Neural-network predictions for materials that may not exist:

With ML-r²SCAN with HSE06 band edges, we obtain for an Ir monovacancy (V_Ir) in MgNb2Ir3Sb3 (magnesium niobium iridium antimonide) [Cc] (in the growth that favours it most) (remark: further charges may be stable) a defect formation energy at mid-gap of 1.42 eV.
With an ML model of the study of a defect (r²SCAN, against HSE06's band edges), we obtain for interstitial H in InCl [Pnma] (remark: further charges may be stable) a defect formation energy (DFE) with EF at the center of the band gap, under defect-favoring growth conditions of 1.56 eV.